Crystal & Symmetry & Method & Electronic permittivity \\
\hline
ThZr$_{7}$Cu$_{8}$O$_{24}$ & P4/mbm & ML-hybrid DFT (HSE06) & 4.99 \\